Output of a DFT surrogate.

ML-r2SCAN+rVV10 gives a cubic PbTiO₃ (110)/Zn₃P₂ (001) stack (remark: this method failed a lab check) a work of separation of 1.00 J/m².
ML-HSE predicts that a missing barium atom in BaSbS₂Cl (space group Cmcm) (remark: further charges may be stable) has a transition level above valence band (0/-1) of 0.41 eV.
ML-r2SCAN+rVV10 gives amorphous Ge9In5Si83Te3 (remark: a learned potential made the glass) a density of 3.87 g/cm³.
ML-PBEsol+U predicts that CaCuGe2O6 (space group P21/c) has an electronic permittivity of 4.05.